Estimates, from a fitted model

ML-estimated bandgap [electron volts]
BaGe0.39Hf0.61O3: 5.06
HgS0.94Se0.06: 1.23
Mg3Sc2Ge3O12 (Ia-3d): 5.40
NbO0.3S2.7: 1.07
Sn0.85Ge0.15Se: 0.86
magnesium zirconium telluride (Mg3Zr2Te7): 0.71
neodymium scandium selenide (Nd1.25Sc0.75Se3) (Cmcm): 1.25
potassium samarium cadmium sulfide (KSmCdS3): 3.05
Ga4Sn0.75Ge0.25Se7: 2.43
barium tin bismuth selenide (Ba3Sn0.4Bi2.6Se8): 0.81
MgCd3Te4 (F-43m): 1.91
cesium hafnium bromide (Cs2HfBr6): 4.20
cesium sodium niobium oxide (CsNaNb2O6): 3.52
aluminum lanthanum nickel sulfide (AlLaNiS4): 1.57
magnesium niobium nickel oxide (Mg3Nb2NiO9): 3.43
Mg2Si0.98P0.02: 0.85